Surrogate-model predictions

The nearest-neighbour pair of O at a site normally held by C and interstitial Co in 4H-SiC was studied in ML-predicted HSE06 (remark: shallow levels aren't counted), where its transition level below conduction band (+2/+1) equals 2.1 eV. Within surrogate HSE06, Y on the Si sublattice and an extra Li atom between lattice sites side by side in α-quartz SiO2 (remark: shallow levels aren't counted) is found to have a charge transition level (+2/+1) below the conduction band minimum of 7.61 eV. Sodium at a gallium site beside substitutional beryllium on the gallium sublattice in α-GaN was studied in estimated HSE06 (remark: shallow levels aren't counted), where its CBM-referenced depth of ε(0/-1) equals 2.25 eV. Substitutional La on the Mg site paired with F at a site normally held by O at nearest-neighbour distance in rock-salt MgO was studied in ML-predicted HSE06 (remark: shallow levels aren't counted), where its ε(+2/0) measured down from the conduction band edge equals 0.56 eV.